Estimates from a network trained on simulations for possibly hypothetical materials (not first-principles results)

formula  space group  functional  bulk modulus [GPa]
GeSe  Cmc21  ML-r²SCAN  19.4
Tl4CuUS6  P-1, #2  ML-r2SCAN+U  23.2
NbWPt4  Pmmm, #47  ML-r²SCAN  292
MnRuRhSi  F-43m, #216  ML-r²SCAN  241